Task: estimate the ML-r2SCAN result for Nb2O5 (Pbam) (remark: without LO-TO splitting).
Answer: top optical phonon 942 cm⁻¹

Q: What does ML-r²SCAN+rVV10 give for BiI2Cl (P2) (remark: without LO-TO splitting)?
A: The top optical phonon is 206 cm⁻¹.

Task: estimate the ML-r2SCAN result for SmAgW2O8 (C2/m) (remark: without LO-TO splitting).
Answer: top optical phonon 932 cm⁻¹

Task: estimate the ML-r2SCAN result for V2ZnSiSe2O2 (C2) (remark: without LO-TO splitting).
Answer: top optical phonon 680 cm⁻¹